ML estimates for possibly hypothetical materials:

Formula  Functional  Remark  Work of separation [J/m²]
Pt(001)/NiSi$_2$(111) stack  ML-r2SCAN+rVV10  this method failed a lab check  4.41
Re(0001)/B-ended ScB$_2$(11$\bar{2}$1) stack  ML-r2SCAN+rVV10  this method failed a lab check  5.08
Pt(001)/N-ended tungsten carbide-type TaN(10$\bar{1}$2) stack  ML-r2SCAN+rVV10  this method failed a lab check  2.62
Ir(001)/TaN-ended Ta$_2$N($\bar{1}$2$\bar{1}$1) stack  ML-r2SCAN+rVV10  this method failed a lab check  5.68
Hf(0001)/B-ended VB$_2$(0001) stack  ML-r2SCAN+rVV10  this method failed a lab check  5.99
TiAl(101)/Ta$_2$B(101) stack  ML-r2SCAN+rVV10  this method failed a lab check  4.15
K(110)/TaSi$_2$(11$\bar{2}$1) stack  ML-r2SCAN+rVV10  this method failed a lab check  0.98
Al3Sc(111) on MgF2(100) (rutile structure)  ML-r2SCAN+rVV10  this method failed a lab check  0.38
Mo(110) on MoO3(100) (molybdite structure)  ML-r2SCAN+rVV10  this method failed a lab check  2.56
Pd(111) on Ta-ended TaN(10−12) (tungsten carbide structure)  ML-r2SCAN+rVV10  this method failed a lab check  4.92
Al(001)/Pt$_2$Si(100) stack  ML-r2SCAN+rVV10  this method failed a lab check  3.22
Au(111) on NaF(110) (rock salt structure)  ML-r2SCAN+rVV10  this method failed a lab check  0.51
Na(110)/BeO(10$\bar{1}$0) stack  ML-r2SCAN+rVV10  this method failed a lab check  0.33
Rh(001)/RuSi(110) stack  ML-r2SCAN+rVV10  this method failed a lab check  4.90
Pt(111) on N-ended Ta2N(0001) (ε-Fe2N structure)  ML-r2SCAN+rVV10  this method failed a lab check  2.25
Ag(001)/RuO$_2$(100) stack  ML-r2SCAN+rVV10  this method failed a lab check  1.30
Bi(0001)/MoSi$_2$(001) stack  ML-r2SCAN+rVV10  this method failed a lab check  0.94
Bi(0001)/Sb$_2$O$_3$(100) stack  ML-r2SCAN+rVV10  this method failed a lab check  0.19
Bi(0001) on RuO2(101) (rutile structure)  ML-r2SCAN+rVV10  this method failed a lab check  0.76
Cu(111)/MgGa$_2$O$_4$(001) stack  ML-r2SCAN+rVV10  this method failed a lab check  0.85
Fe(110)/MgTiO$_3$(10$\bar{1}$4) stack  ML-r2SCAN+rVV10  this method failed a lab check  1.49
AgMg(110) on SiC(110) (zinc blende structure)  ML-r2SCAN+rVV10  this method failed a lab check  2.11
Pt(111)/ZrSi$_2$(001) stack  ML-r2SCAN+rVV10  this method failed a lab check  4.64
Pd(111)/Na$_2$O(110) stack  ML-r2SCAN+rVV10  this method failed a lab check  1.25